Values estimated by a neural network for possibly hypothetical materials (not simulated directly)

Q: What does ML-r2SCAN+rVV10 with HSE06 band edges give for Pm-3m Pd3Sn(110) on Pmc21 AlGaN2(010) [wurtzite (10-10)] (remark: this method failed a lab check)?
A: The electron barrier is 2.44 eV.

Task: estimate the ML-r2SCAN+rVV10 with HSE06 band edges result for Cmcm ScGe2(010) on C2/c SrSiO3(10-1) (remark: this method failed a lab check).
Answer: electron barrier 1.21 eV

Task: estimate the ML-r2SCAN+rVV10 with HSE06 band edges result for P6/mmm YSi2(11-20) on Fm-3m MnO(100) (remark: this method failed a lab check).
Answer: electron barrier 1.12 eV

Q: What does ML-r2SCAN+rVV10 with HSE06 band edges give for P-6m2 NbN(10-10) on Fm-3m LiCl(100) (remark: this method failed a lab check)?
A: The electron barrier is 5.44 eV.